- monoclinic Cu<sub>10</sub>Te<sub>4</sub>S<sub>13</sub> (space group Cm), interstitial Cu: ML-r²SCAN with HSE06 band edges (remark: further charges may be stable) transition level above valence band (+1/0) 1.05 eV
- crystalline Ta<sub>3</sub>Zr–a-HfSiO<sub>4</sub> interface, interfacial oxygen 2 nm⁻²: ML-r2SCAN meta-GGA (remark: a learned potential made the glass) unrelaxed work of separation 2.15 J/m²
- tetragonal Hf<sub>2</sub>CuAs<sub>4</sub> (001) surface (space group P-4m2): ML-DFT (PBEsol) work function 5.06 eV
- cubic Si(110) covered by hexagonal NbAu<sub>2</sub>(11-20): ML-r²SCAN+rVV10 (remark: this method failed a lab check) work of separation 3.09 J/m²
- orthorhombic H<sub>2</sub>SeO<sub>3</sub> (101) surface (space group P2<sub>1</sub>2<sub>1</sub>2<sub>1</sub>): ML-r2SCAN meta-GGA adsorption energy of H by r2SCAN 0.84 eV
- bismuth-II, dilute Fe solute: ML-r²SCAN+rVV10 heat of solution from its element 1.71 eV
- amorphous tantalum titanium tellurium oxide (Ti/(Ta+Ti+Te) = 0.04, Te/(Ta+Ti+Te) = 0.03): ML-r2SCAN meta-GGA (remark: a learned potential made the glass) static dielectric constant 19.6
- amorphous yttrium tantalum zirconium oxide (Ta/(Y+Ta+Zr) = 0.31, Zr/(Y+Ta+Zr) = 0.11): ML-r²SCAN+rVV10 (remark: a learned potential made the glass) density 6.39 g/cm³
- orthorhombic Ti<sub>4</sub>Nb<sub>3</sub>Co<sub>3</sub>Pt (space group Pmmn): ML-r2SCAN meta-GGA plasma frequency 2.44 eV
- tetragonal BaAl<sub>2</sub>Te<sub>4</sub>(100) covered by hexagonal MnTe(11-20): ML-r²SCAN+rVV10 (remark: this method failed a lab check) work of separation 0.35 J/m²
- amorphous SiO2/HfO2 with an oxide layer of 75% Sm and 25% Hg: ML-r2SCAN meta-GGA (remark: a learned potential made the glass; this method failed a lab check; the HfO2 is largely crystalline) threshold shift -0.720 V
- BaMg3Ti4O12 (space group I4mm), (104) surface, from the bulk band edges: ML-r2SCAN meta-GGA ionization potential 6.38 eV
- monoclinic BaCu<sub>2</sub>AgSeS<sub>2</sub>O<sub>12</sub> (space group C2/m): ML-HSE06 hybrid DFT predicted band gap 2.75 eV
- amorphous Ga–Sb (41 at.% Ga and 59 at.% Sb): ML-r²SCAN+rVV10 (remark: a learned potential made the glass) Young's modulus 47.5 GPa
- amorphous aluminum yttrium calcium oxide (Y/(Al+Y+Ca) = 0.23, Ca/(Al+Y+Ca) = 0.16): ML-r²SCAN+rVV10 (remark: a learned potential made the glass) Young's modulus 113 GPa
- BaAg2Se2 (space group I41/amd): ML-r²SCAN+rVV10 (remark: without LO-TO splitting) top optical phonon 227 cm⁻¹
- hexagonal Dy(10-10)/trigonal Sm<sub>2</sub>O<sub>2</sub>S(0001) interface: ML-r²SCAN+rVV10 with HSE06 band edges (remark: this method failed a lab check; 4f levels left out) electron barrier 0.53 eV
- monoclinic ScBi<sub>3</sub>PPd<sub>14</sub> (space group P2<sub>1</sub>/m): ML-r2SCAN meta-GGA shear modulus 33.3 GPa
- In2Si2O7 (space group Fd-3m), F on O's site: ML-r²SCAN with HSE06 band edges (remark: further charges may be stable) transition level above valence band (+1/0) 3.81 eV
- monolayer SnS on TiTe2: ML-r²SCAN+rVV10 unrelaxed work of separation 0.33 J/m²
- trigonal Ti<sub>7</sub>Ni<sub>6</sub>SnTe<sub>16</sub> (space group P-3m1): ML-r²SCAN+rVV10 plasma frequency 1.38 eV
- Zr6CuGa2 (space group P-62m), (11-20) surface: ML-r2SCAN meta-GGA surface energy 1.79 J/m²
- tetragonal MgNb<sub>2</sub>Ru<sub>5</sub>B<sub>2</sub> (space group P4/mbm): ML-r2SCAN meta-GGA energy of formation -0.43 eV per atom
- orthorhombic Ca<sub>3</sub>Sn<sub>2</sub>N<sub>4</sub>Te (103) surface (space group F222): ML-r²SCAN+rVV10 surface energy 0.98 J/m²